# Neural-network predictions for materials that may not exist (not first-principles results)

- In0.75Ga0.25P/Si0.8125Ge0.1875 on GaAs(110): ML-HSE06 + spin-orbit coupling (remark: this method failed a lab check) valence-band offset (In$_{0.75}$Ga$_{0.25}$P minus Si$_{0.8125}$Ge$_{0.1875}$) -0.32 eV
- stack with a mixed oxide of europium (50%) and phosphorus (50%) between amorphous SiO$_{2}$ and amorphous HfO$_{2}$: ML-r²SCAN (remark: a learned potential made the glass; this method failed a lab check; the HfO2 is largely crystalline) threshold voltage shift ΔV$_{th}$ -0.412 V
- LiMnSi (Pnma, #62): ML-GGA-PBEsol intrinsic resistivity at 300 K 96 uOhm cm
- lead metagermanate (Amm2, #38), (010) facet: ML-r²SCAN+rVV10 surface energy γ 0.91 J/m²
- NbWCo$_{6}$ (P-6m2, #187): ML-r²SCAN estimated energy gap 0.00 eV
- β-Sc2O3/β-In0.25Ga1.75O3 on β-Al0.5Ga1.5O3(010): an ML model of a dielectric-dependent hybrid + spin-orbit coupling (remark: this method failed a lab check) conduction-band offset (β-In$_{0.25}$Ga$_{1.75}$O$_{3}$ minus β-Sc$_{2}$O$_{3}$) -1.63 eV
- Pd(001) on MgF2(110) (rutile structure): ML-r²SCAN+rVV10 with HSE06 band edges Schottky barrier to the conduction band 3.41 eV
- Zr$_{9}$Bi$_{4}$ (I4/m, #87): ML-r²SCAN E$_{form}$ -0.37 eV/atom
- tetragonal ZrO$_{2}$(001) grown on hexagonal WSe$_{2}$(0001): ML-r²SCAN+rVV10 (remark: this method failed a lab check) work of interfacial separation 0.31 J/m²
- YScCSe (P-3m1, #164): ML-r²SCAN estimated energy gap 0.00 eV
- Ti$_{5}$Hg$_{2}$O$_{12}$ (P2$_{1}$/m, #11): ML-r²SCAN+U+rVV10 E$_{form}$ -2.68 eV/atom
- amorphous yttrium silicon oxynitride (Si/(Y+Si) = 0.35, N/(N+O) = 0.06): ML-r²SCAN with HSE06's shift (remark: a learned potential made the glass; this method failed a lab check) estimated Tauc optical gap 5.18 eV
- Ta2SiO (P63/mmc), (10-11) surface: an ML model of the study of adsorption in HSE06 (starting from r²SCAN's structures) E$_{ads}$ of OH (HSE06) -1.54 eV
- ordered Sr$_{0.75}$Ca$_{0.25}$TiO$_{3}$ (Pm, #6): ML-r²SCAN+U hole effective mass m$_{p}$* 2.42 m_0
- CH$_{3}$EuO$_{7}$Se (P4$_{3}$, #78): ML-r²SCAN+rVV10 hole effective mass m$_{p}$* 10.8 m_0
- stack with a mixed oxide of indium (75%) and tungsten (25%) between amorphous SiO$_{2}$ and amorphous HfO$_{2}$: ML-r²SCAN (remark: a learned potential made the glass; this method failed a lab check; the HfO2 is largely crystalline) threshold voltage shift ΔV$_{th}$ -0.166 V